Learned estimates of DFT results for real and hypothetical materials

At the ML-DFT-r2SCAN level, orthorhombic In₂Au₄Ni₃ (space group #64) shows a plasma frequency of 4.2 eV. According to ML-r2SCAN, from the Fermi surface, cubic LaPt₃ (space group #221) has a mean plasma frequency of 4.9 eV. According to ML-DFT-r2SCAN, hexagonal Sc₃AlC₂ (space group #194) has a plasma frequency of 3.7 eV. At the ML-DFT-r2SCAN level, hexagonal Ni₉Zn₂Bi (space group #191) shows a plasma frequency of 3.4 eV. At the ML-DFT-r2SCAN level, ScHfSnS (space group P63mc) shows a plasma frequency of 4.2 eV. According to ML-DFT-r2SCAN, VW2La2 (space group P4/mbm) has a plasma frequency of 3.0 eV. According to ML-r2SCAN+U, rhombohedral Zn₂SiRhIr₆ (space group #146) has a plasma frequency of 3.0 eV. According to ML-DFT-r2SCAN, rhombohedral Bi₈SiSb₄S₃ (space group #166) has a plasma frequency of 3.3 eV. At the ML-DFT-r2SCAN level, tetragonal NbRhAgCu (space group #119) shows a plasma frequency of 2.7 eV. At the ML-DFT-r2SCAN level, hexagonal Sc₆Fe₅Al₇ (space group #193) shows a plasma frequency of 1.8 eV. According to ML-DFT-r2SCAN, La5Mg8Ge8 (space group C2/m) has a plasma frequency of 1.7 eV. At the ML-DFT-r2SCAN level, DyScZrIr2 (space group I-4m2) shows a plasma frequency of 3.4 eV. At the ML-DFT-r2SCAN level, TiPd7Te2 (space group I4/mmm) shows a plasma frequency of 3.3 eV. At the ML-DFT-r2SCAN level, hexagonal CaZrFe₈P₄ (space group #189) shows a plasma frequency of 1.7 eV. At the ML-DFT-r2SCAN level, La3Mg4Pd4 (space group Immm) shows a plasma frequency of 3.3 eV. At the ML-DFT-r2SCAN level, tetragonal Hf₈Zn₂Bi₃SbRh₉ (space group #99) shows a plasma frequency of 2.8 eV. According to ML-DFT-r2SCAN, tetragonal Pt₉Si₂Sb (space group #123) has a plasma frequency of 2.6 eV. According to ML-DFT-r2SCAN, monoclinic SrSn₂Sb₂As₄ (space group #12) has a plasma frequency of 2.6 eV. According to ML-DFT-r2SCAN, monoclinic Ir₆CrZn₅ (space group #8) has a plasma frequency of 3.2 eV. At the ML-r2SCAN+rVV10 level, monoclinic CuNiFeS₄ (space group #12) shows a plasma frequency of 2.0 eV. According to ML-DFT-r2SCAN, cubic Nb₆FePt (space group #200) has a plasma frequency of 2.9 eV. According to ML-DFT-r2SCAN, Y2Ca3Zn2 (space group Cmmm) has a plasma frequency of 2.7 eV. At the ML-DFT-r2SCAN level, orthorhombic Co₂Sb (space group #62) shows a plasma frequency of 2.3 eV. According to ML-DFT-r2SCAN, orthorhombic Y₂LaNi (space group #63) has a plasma frequency of 2.3 eV. According to ML-DFT-r2SCAN, tetragonal Ti₅TaTe₂ (space group #140) has a plasma frequency of 2.5 eV. According to ML-DFT-r2SCAN, monoclinic NbAl₆Ga₂Ru₅Pt₂ (space group #11) has a plasma frequency of 3.4 eV. At the ML-DFT-r2SCAN level, Mg6Cu2Pd (space group Immm) shows a plasma frequency of 5.3 eV. At the ML-DFT-r2SCAN level, orthorhombic ScMgRh (space group #63) shows a plasma frequency of 4.1 eV. At the ML-DFT-r2SCAN level, rhombohedral BaPtAl₂ (space group #166) shows a plasma frequency of 4.4 eV. At the ML-r2SCAN, from the Fermi surface level, Fe5GaAl4 (space group Pmmm) shows a mean plasma frequency of 2.4 eV. According to ML-DFT-r2SCAN, hexagonal Ca₂Hf₂ZrP₅ (space group #194) has a plasma frequency of 3.0 eV. At the ML-r2SCAN+rVV10 level, tetragonal Ag₂MgGaTe₄ (space group #82) shows a plasma frequency of 2.3 eV.